Estimates, from a fitted model

Under ambient conditions, AsBa<sub>3</sub>S<sub>7</sub> has an ML-estimated band gap of 2.27 eV.
At room temperature the ML-estimated band gap of Tl2Te0.9Se0.1O6 is approximately 2.27 eV.
The reference value for the ML-estimated band gap of Al<sub>0.56</sub>Ga<sub>0.44</sub>As<sub>0.56</sub>Sb<sub>0.44</sub> is 1.31 electron volts.
"Na<sub>0.29</sub>K<sub>0.71</sub>Ag<sub>2</sub>PS<sub>4</sub>","ML-estimated band gap","2.91 eV"
AgCu<sub>2</sub>Ta<sub>0.97</sub>Nb<sub>0.03</sub>Se<sub>4</sub> has a room-temperature ML-estimated band gap of 2.2 electron-volts.
B<sub>3</sub>Li<sub>2</sub>O<sub>8</sub>Ta (P-1, no. 2) possesses an ML-estimated E_g of 5.04 eV.
The ML-estimated fundamental gap of Ag<sub>2</sub>As<sub>2</sub>CdS<sub>6</sub> takes the value 2.12 electron-volts.
A: BaCe<sub>2</sub>Zn<sub>0.96</sub>Cd<sub>0.04</sub>S<sub>5</sub> has an ML-estimated band gap of 3.83 eV.